Machine-learning estimates, not calculations

1. orthorhombic Ni3B(010) on a cubic Na(111) substrate: ML-r²SCAN+rVV10 work of separation 1.76 J/m^2
2. orthorhombic TaB(010) on an orthorhombic GeSe(100) substrate: ML-r²SCAN+rVV10 (remark: this method failed a lab check: work of separation) work of separation 2.95 J/m^2
3. hexagonal AlTi4N3(0001) on a cubic BaMoO3(111) substrate: ML-r²SCAN+rVV10 work of separation 3.16 J/m^2
4. cubic VIr3(110) on a cubic Cu3NbSe4(100) substrate: ML-r²SCAN+rVV10 (remark: this method failed a lab check: work of separation) work of separation 2.09 J/m^2
5. cubic ZrC(100) on a cubic PtAs2(110) substrate: ML-r²SCAN+rVV10 (remark: this method failed a lab check: work of separation) work of separation 1.78 J/m^2
6. cubic Mo3Ge(110) on a tetragonal BaTe2(112) substrate: ML-r²SCAN+rVV10 (remark: this method failed a lab check: work of separation) work of separation 2.5 J/m^2
7. cubic NbN(100) on a cubic SrTe(100) substrate: ML-r²SCAN+rVV10 (remark: this method failed a lab check: work of separation) work of separation 0.67 J/m^2
8. Os(0001) on LaAlO3(10−14) (rhombohedral perovskite structure): ML-r²SCAN+rVV10 (remark: this method failed a lab check: a work of adhesion's change between two substrates) work of separation 1.54 J/m^2
9. rhombohedral PdCoO2(0001) on a cubic MgPd(111) substrate: ML-r²SCAN+rVV10 work of separation 3.74 J/m^2
10. cubic GaSb(100) on a tetragonal MgGeAs2(001) substrate: ML-r²SCAN+rVV10 work of separation 2.48 J/m^2
11. R-3m RbTbS2(10-14) on F-43m AlAs(110): ML-r²SCAN+rVV10 work of separation 0.64 J/m^2
12. tetragonal FeNi(101) on a hexagonal Zr(10-10) substrate: ML-r²SCAN+rVV10 work of separation 3.83 J/m^2
13. Pm-3m ScRh3(111) on I4/mcm CoSn2(100): ML-r²SCAN+rVV10 work of separation 2.66 J/m^2
14. I4/mcm W2B(001) on Pm-3m PaIr3(100): ML-r²SCAN+rVV10 work of separation 6.82 J/m^2
15. P-6m2 WN(10-12) on F-43m AlAs(110): ML-r²SCAN+rVV10 (remark: this method failed a lab check: work of separation) work of separation 2.46 J/m^2
16. Fm-3m TbTe(100) on R-3m NiCl2(0001): ML-r²SCAN+rVV10 (remark: this method failed a lab check: work of separation) work of separation 0.51 J/m^2
17. tetragonal Ba2PbO4(112) on a hexagonal AlN(10-10) substrate: ML-r²SCAN+rVV10 work of separation 2.05 J/m^2
18. hexagonal Ti2GaN(10-11) on a rhombohedral Ni3C(10-14) substrate: ML-r²SCAN+rVV10 work of separation 3.84 J/m^2
19. tetragonal BiOI(001) on a tetragonal SnF4(001) substrate: ML-r²SCAN+rVV10 work of separation 0.17 J/m^2
20. cubic LuS(100) on an orthorhombic PdGe(011) substrate: ML-r²SCAN+rVV10 work of separation 1.77 J/m^2
21. Ca(111) on Nb2O5(100) (B-type pentoxide structure): ML-r²SCAN+rVV10 (remark: this method failed a lab check: a work of adhesion's change between two substrates) work of separation 2.28 J/m^2
22. Co(0001)/Mo2C(110) (ζ-Fe2N structure) interface: ML-r²SCAN+rVV10 (remark: this method has passed no lab check, and failed one on pairs that react) work of separation 3.9 J/m^2
23. hexagonal PdTe(10-10) on a cubic InAs(100) substrate: ML-r²SCAN+rVV10 (remark: this method failed a lab check: work of separation) work of separation 0.68 J/m^2
24. tetragonal BaS3(100) on a cubic Rb2SnCl6(110) substrate: ML-r²SCAN+rVV10 work of separation 0.25 J/m^2